Estimates, from a fitted model

Columns: ML-estimated fundamental gap [electronvolts]; ML-estimated electronic dielectric constant; ML-estimated thermal conductivity [W/(m K)]
Ba₀.₉₄Cd₀.₀₆Rh₂Se₄, 0.9 10.9 1.38
Cu₂HgPbS₄, 0.9 10.0 1.69
Ir₀.₉₉₃Pt₀.₀₀₉Sb₀.₉₉₃Os₀.₀₂S₀.₉₇₉, 1.3 14.0 9.4
CsCeZnSe₃, 2.4 4.41 0.90
CrOCl₀.₇Br₀.₃ [Pmmn], 2.3 4.35 7.9
Ba2ZnO5, 3.6 3.46 1.37
Na₀.₀₅Li₀.₉₅Zn₂GaCl₂O₃, 5.0 2.85 3.15
Rb₂AgBi₀.₂₁Sb₀.₇₉Br₆ [Fm3̄m], 2.1 4.79 0.374
BaNa₃MnN₃, 0.9 5.3 2.47
Ga₀.₉₈Cu₁.₀₂S₂.₇, 1.8 6.8 2.97
K₂Ag₀.₂Na₀.₈InCl₆, 3.8 2.64 0.78
SrAlSiF, 0.79 7.9 3.61
PtS1.92Se0.08, 0.9 15.3 38.1
Pr₀.₀₆Sm₁.₉₄O₃, 4.9 4.07 2.56
Ba₀.₂Ca₁.₈Sb₂S₅, 1.9 7.2 0.96
Si₂S₃, 3.2 5.2 5.6